Estimates for ideal, clean interfaces

Fm-3m Co2MnSn(100) on P-3m1 TiS2(0001) by ML-r2SCAN+rVV10 (remark: this method failed a lab check: work of separation) → work of separation W_sep 2.1 J/m²
LaNi2(100) [Fd-3m] on TiW(100) [Fd-3m] [bcc (100)] by ML-r2SCAN+rVV10 → work of separation W_sep 3.6 J/m²
HfIr3(100) [Pm-3m] on LaMg(111) [Pm-3m] by ML-r2SCAN+rVV10 → work of separation W_sep 4.2 J/m²
HfC(100) [Fm-3m] on BaS3(100) [P-421m] by ML-r2SCAN+rVV10 (remark: this method failed a lab check: work of separation) → work of separation W_sep 1.2 J/m²
TiTe2(0001) [P-3m1] on ZrSi(001) [Cmcm] by ML-r2SCAN+rVV10 → work of separation W_sep 1.1 J/m²
NbRu(101) [P4/mmm] on ThIr5(0001) [P6/mmm] by ML-r2SCAN+rVV10 → work of separation W_sep 5.8 J/m²
ZrRh3(100) [Pm-3m] on TiPtGe(110) [F-43m] by ML-r2SCAN+rVV10 (remark: this method failed a lab check: work of separation) → work of separation W_sep 4.3 J/m²
MgF2(110) [P42/mnm] on Ag2MoO4(110) [Fd-3m] by ML-r2SCAN+rVV10 → work of separation W_sep 0.6 J/m²
Ima2 Ba2In2O5(100) on Pnma BaCeO3(001) by ML-r2SCAN+rVV10 → work of separation W_sep 2 J/m²
Ga(111) [Cmce] on W2C(111) [Pbcn] by ML-r2SCAN+rVV10 → work of separation W_sep 3.6 J/m²
P4/mmm TiAl(001) on I4/mcm CuAl2(211) by ML-r2SCAN+rVV10 → work of separation W_sep 4.2 J/m²
R-3m Ti5Al2C3(0001) on Pm-3m TmMg(100) by ML-r2SCAN+rVV10 → work of separation W_sep 3 J/m²
NiSb(10-10) [P63/mmc] on TlF(001) [Pbcm] by ML-r2SCAN+rVV10 (remark: this method failed a lab check: work of separation) → work of separation W_sep 0.3 J/m²
C2/m HgCdO2(11-1) on P42/mnm MgH2(100) by ML-r2SCAN+rVV10 → work of separation W_sep 0.9 J/m²
Ru5Si3(010) [Pbam] on LuRh2(100) [Fd-3m] by ML-r2SCAN+rVV10 → work of separation W_sep 4.1 J/m²
IrGe4(0001) [P3121] on NiAs(10-11) [P63/mmc] by ML-r2SCAN+rVV10 → work of separation W_sep 2.2 J/m²